# Estimates from a network trained on simulations (not simulated directly)

ML-hybrid DFT (HSE06) gives the (001) surface plane of AgInAl4Se8 (#119) (from the bulk band edges) an ionization energy of 5.68 eV.
ML-hybrid DFT (HSE06) gives the (10-11) surface of GeSi2 (P6222) (from the bulk band edges) an ionization energy of 4.99 eV.